Estimated by a model fitted to DFT

formula & symmetry & case & method & remark & result \\
\hline
aluminium nitride & - & substitutional Ta impurity at the Al site next to a substitutional O impurity at the N site (Ta$_{\mathrm{Al}}$–O$_{\mathrm{N}}$) & ML-predicted HSE06 & shallow levels aren't counted & acceptor ionization energy (0/-) 4.67 eV \\
ordered Hf$_{0.5}$Zr$_{0.5}$O$_2$ & Pc, #7 & substitutional Ga impurity at the Hf site next to a substitutional Fe impurity at the Hf site (Ga$_{\mathrm{Hf}}$–Fe$_{\mathrm{Hf}}$), chemically ordered alloy & ML-estimated HSE06 & shallow levels aren't counted & double donor level (2+/+) above E$_v$ 0.4 eV \\
elemental silicon & - & Zn on a lattice site next to Mg on a lattice site (Zn$_{\mathrm{Si}}$–Mg$_{\mathrm{Si}}$) & estimated HSE06 & shallow levels aren't counted & acceptor ionization energy (0/-) 0.44 eV \\
monoclinic HfO2 & P21/c & Cd on Hf's site next to interstitial H & ML-HSE06 & shallow levels aren't counted & transition level (-/3-) above E$_v$ 4.65 eV \\
4H-carborundum & P6$_3$mc, #186 & Cu at an interstitial site next to a substitutional Au impurity at the Si site (Cu$_{\mathrm{i}}$–Au$_{\mathrm{Si}}$) & ML-predicted HSE06 & shallow levels aren't counted & acceptor ionization energy (0/-) 1.32 eV \\
hexagonal lanthanum(III) oxide & P-3m1, #164 & substitutional Sr impurity at the La site next to a substitutional C impurity at the O site (Sr$_{\mathrm{La}}$–C$_{\mathrm{O}}$) & estimated HSE06 & shallow levels aren't counted & double acceptor level (-/2-) above E$_v$ 3.35 eV \\
β-Ga2O3 & C2/m & I on O's site next to a vacancy of O & estimated HSE06 & shallow levels aren't counted & transition level (3+/+) above E$_v$ 2.51 eV \\
θ-aluminium oxide & C2/m, #12 & substitutional F impurity at the O site next to a substitutional Ba impurity at the Al site (F$_{\mathrm{O}}$–Ba$_{\mathrm{Al}}$) & ML-predicted HSE06 & shallow levels aren't counted & transition level (0/2-) above E$_v$ 6.24 eV \\